## ZrCo$_{3}$Si$_{8}$IrPd$_{3}$Rh$_{4}$ (I$\bar{4}$m2)
ML-r2SCAN results
lowest plasmon: 20.7 eV

## Sc$_{6}$PdAs$_{2}$ (P$\bar{6}$2m)
ML-r2SCAN results
lowest plasmon: 14.9 eV

## CaLaMg$_{28}$Zn$_{2}$ (P$\bar{6}$m2)
ML-r2SCAN results
lowest plasmon: 10.8 eV

## PdRhSe$_{4}$ (C2/m)
ML-r²SCAN+rVV10 results
lowest plasmon: 20.6 eV